Surrogate-model predictions for known or invented materials.

Task: estimate the ML-r2SCAN result for MnRu7Ti6(0001) (No. 148).
Answer: vacuum work function 3.95 eV

Q: What does ML-r2SCAN give for Al2Ca2S2SiZn3(101) (No. 139)?
A: The vacuum work function is 3.35 eV.

Q: What does ML-r2SCAN give for Co2Ir2Sr(103) (No. 139)?
A: The vacuum work function is 3.66 eV.

Task: estimate the ML-r2SCAN result for Ba4Mg3(10-14) (No. 166).
Answer: vacuum work function 2.43 eV

Q: What does ML-r2SCAN give for B6Zr5(010) (No. 65)?
A: The vacuum work function is 3.48 eV.

Q: What does ML-r²SCAN+rVV10 give for Cu8In3Zr(11-20) (No. 160)?
A: The vacuum work function is 4.48 eV.

Task: estimate the ML-r2SCAN result for the (010) surface of Ca2PdCoSn4 (Amm2).
Answer: vacuum work function 3.92 eV

Q: What does ML-r2SCAN give for Ag2AuIn(010) (No. 47)?
A: The vacuum work function is 4.37 eV.

Task: estimate the ML-r²SCAN+rVV10 result for BrK6S(20-1) (No. 12).
Answer: vacuum work function 2.33 eV

Task: estimate the ML-PBEsol result for the (21-31) surface of Y2V2SbSe (R-3m).
Answer: vacuum work function 3.32 eV

Task: estimate the ML-PBEsol result for the (110) surface of MgTl2 (I4/mmm).
Answer: vacuum work function 3.73 eV

Task: estimate the ML-r2SCAN result for Sn2W(22-43) (No. 180).
Answer: vacuum work function 4.29 eV